Output of a DFT surrogate for real and hypothetical materials (not first-principles results)

formula & space group & theory & formation energy [eV/atom] \\
\hline
orthorhombic tantalum silicide Ta$_{2}$Si & Pnma & ML-r²SCAN & -0.57 \\